Estimates, from a fitted model

Columns: ML-estimated Debye temperature [kelvins]; ML-estimated heat of formation [eV/atom]; ML-estimated thermal conductivity κ [W/mK]; ML-estimated volume per atom [Å^3]; ML-estimated highest optical phonon frequency [wavenumbers]
Eu0.1Sr0.9 130 -0.04 5.1 54.2 115
Y0.9Ho0.1Cu0.78Bi2.08 (#129) 180 -0.55 14.9 25.2 172
Yb2Cu3Si5 360 -0.46 20.4 16.13 403
As2 Ba1 Fe1 V1 270 -0.76 2.43 20.9 294
In2 Ni1 Pd1 270 -0.42 50 17.63 217
Co10 Er1 Pt2 (#139) 340 -0.17 18.3 13.10 305
Cr0.92Mo0.08Si2 800 -0.30 10.3 12.08 467
Mn2 Na5 S5 290 -1.3 2.12 22.1 335
Ge1 Pb1 S1 Se1 180 -0.45 0.66 24.5 291
YAu3 190 -0.66 37.2 19.31 157
In1 Pt6 Zr1 280 -0.79 21.4 15.92 188
Tl2ReB12Cl6O24 290 -2.0 3.87 14.63 1628
Zr3B4Ru2 520 -0.8 19.3 12.43 660
Ge1 In1 Se3 190 -0.50 1.47 25.4 323
B3 Co8 Ge2 460 -0.26 13.0 9.97 607
Ce5 Pb4 Rh2 160 -0.76 0.98 27.9 175
NiGa4Ir 310 -0.42 17.6 15.12 273
CoRu2O4 420 -1.1 7.4 10.71 665
ErSb0.85As0.15 240 -1.2 9.7 27.8 173
Ba1 In9 Rh2 200 -0.39 29.8 24.0 197
B2 C1 Co2 Sb1 (#139) 500 -0.07 25.5 10.71 954
Ba1 Bi2 O4 180 -1.8 1.63 19.15 641
Ca2 Cu1 Mo1 O6 450 -2.4 2.19 11.87 816
La1 Nb1 Ta1 Ti1 V1 200 0.00 5.9 20.6 288
C2 Fe1 Sc1 590 -0.38 18.3 10.43 1011
Ge0.85Si0.15Cl2O 180 -1.4 1.54 25.0 931
V2 Y1 230 0.04 9.3 19.24 276
TeN3 190 0.75 3.51 17.64 1626
Al1 P1 Ti2 580 -0.9 27.0 15.57 456
Ga0.1Cr1.9Zr2O7 630 -3.1 3.94 10.84 764
SrCu2As1.8Sb0.2 240 -0.59 12.6 19.32 203
Er1 Ni1 Te1 230 -0.9 6.5 21.7 207